Q: What does ML-r2SCAN give for Ca3In4Al2 (C2/m, #12)?
A: The intrinsic resistivity at 300 K is 39.4 μΩ-cm.

Q: What does ML-r2SCAN give for HfFe2Pd8 (C2/m, #12)?
A: The intrinsic resistivity at 300 K is 23.0 μΩ-cm.

Task: estimate the ML-r2SCAN result for Ac2Sc9Mo3N12 (P-1).
Answer: intrinsic resistivity at 300 K 82 μΩ-cm

Q: What does ML-PBEsol + SOC give for La12Co5Ir (R3, #146)?
A: The intrinsic resistivity at 300 K is 177 μΩ-cm.